Estimated by a model fitted to DFT

compound	functional	separation work [J m⁻²]
MgBr<sub>2</sub>(0001) [P-3m1]/Y<sub>2</sub>SiO<sub>5</sub>(11-1) [C2/c] interface	estimated r²SCAN+rVV10	0.3